A fitted model's guesses for known or invented materials (not first-principles results).

| crystal | method | remark | formation energy [eV/atom] |
|---|---|---|---|
| amorphous B79Al21 oxynitride with 31% N | ML-r²SCAN+rVV10 | a learned potential made the glass | -2.08 |
| glassy Si0.59Al0.27B0.14O0.55N0.83 | ML-r²SCAN+rVV10 | a learned potential made the glass | -1.78 |
| amorphous Y71Al15Zr14 oxide | ML-r²SCAN+rVV10 | a learned potential made the glass | -3.73 |
| glassy HfO2-SiO2-ZnO (molar ratio 83:12:5) | ML-r²SCAN+rVV10 | a learned potential made the glass | -3.56 |
| glassy Al2O3-In2O3-ZnO (molar ratio 26.9:26.9:46.2) | ML-r²SCAN+rVV10 | a learned potential made the glass | -2.24 |
| amorphous Ge17Si1Se82 | ML-r²SCAN+rVV10 | a learned potential made the glass | -0.08 |
| amorphous Se88La12 oxide | ML-r²SCAN+rVV10 | a learned potential made the glass | -1.36 |
| glassy SrO-HfO2 (molar ratio 55:45) | ML-r²SCAN+rVV10 | a learned potential made the glass | -3.48 |
| amorphous Fe72Ca28 | ML-r2SCAN meta-GGA | a learned potential made the glass | 0.18 |
| glassy Si0.35C0.3H0.35 (ρ = 1.903 g/cm³) | ML-r²SCAN+rVV10 | a learned potential made the glass | 0.06 |
| amorphous Si70Mg30 oxynitride with 8% N | ML-r²SCAN+rVV10 | a learned potential made the glass | -2.79 |
| glassy Ge45S44P11 | ML-r²SCAN+rVV10 | a learned potential made the glass | -0.11 |
| glassy Se51S29Pb20 | ML-r²SCAN+rVV10 | a learned potential made the glass | -0.06 |
| amorphous Ge71Se29 | ML-r²SCAN+rVV10 | a learned potential made the glass | 0.04 |
| glassy Ta2O5-TiO2 (molar ratio 50.4:49.6) | ML-r²SCAN+rVV10 | a learned potential made the glass | -3.10 |
| glassy Ta2O5-HfO2-Sc2O3 (molar ratio 50.8:38.7:10.5) | ML-r²SCAN+rVV10 | a learned potential made the glass | -3.27 |
| glassy Ge42La39S19 | ML-r²SCAN+rVV10 | a learned potential made the glass | -1.12 |
| amorphous Ge51Zn8S41 | ML-r²SCAN+rVV10 | a learned potential made the glass | -0.16 |
| glassy SiO2-HfO2-GeO2 (molar ratio 64:26:10) | ML-r²SCAN+rVV10 | a learned potential made the glass | -3.00 |
| glassy SiO2-MgO-Li2O (molar ratio 62.1:32.6:5.3) | ML-r²SCAN+rVV10 | a learned potential made the glass | -2.94 |
| glassy ZrO2-Ta2O5 (molar ratio 90.1:9.9) | ML-r²SCAN+rVV10 | a learned potential made the glass | -3.54 |
| amorphous Hf83Bi17 oxynitride with 28% N | ML-r²SCAN+rVV10 | a learned potential made the glass | -2.84 |
| glassy Si0.92Ba0.08O0.51N0.94 | ML-r²SCAN+rVV10 | a learned potential made the glass | -1.69 |
| glassy SnO2-In2O3-ZnO (35.5 mol% ZnO and 18.3 mol% In2O3, balance SnO2) | ML-r²SCAN+rVV10 | a learned potential made the glass | -1.72 |
| glassy C92Ta8 (ρ = 2.289 g/cm³) | ML-r²SCAN+rVV10 | a learned potential made the glass | 0.49 |
| amorphous Ge28Te68Se4 | ML-r²SCAN+rVV10 | a learned potential made the glass | 0.06 |
| glassy HfO2-Y2O3-La2O3-TiO2 (molar ratio 49.3:20:13.3:17.3) | ML-r²SCAN+rVV10 | a learned potential made the glass | -3.75 |
| glassy Al0.75Mg0.25O0.75N0.42 | ML-r²SCAN+rVV10 | a learned potential made the glass | -2.43 |
| amorphous Al48Ti40Si12 oxide | ML-r²SCAN+rVV10 | a learned potential made the glass | -3.20 |
| amorphous Si67Ta24La9 oxide | ML-r²SCAN+rVV10 | a learned potential made the glass | -3.05 |
| amorphous In39Mg29Sn25Ga7 oxide | ML-r²SCAN+rVV10 | a learned potential made the glass | -2.05 |
| amorphous Si46B54 at 2.474 g/cm³ | ML-r²SCAN+rVV10 | a learned potential made the glass | 0.31 |